Surrogate-model predictions for known or invented materials:

formula & method & remark & effective work function (EWF) [eV] \\
\hline
MoSi$_3$ on a HfSiO$_4$ substrate & ML-r²SCAN & a learned potential made the glass; this method failed a lab check & 4.36 \\
Al$_3$Zn on an Al$_2$O$_3$ substrate & ML-r²SCAN & a learned potential made the glass; this method failed a lab check & 3.63 \\
Zn on an Al$_2$O$_3$ substrate, with 4.5 interfacial O atoms per nm² & ML-r²SCAN & a learned potential made the glass; this method failed a lab check & 4.64 \\
Ca$_3$Pt on a HfSiO$_4$ substrate & ML-r²SCAN & a learned potential made the glass; this method failed a lab check & 3.68 \\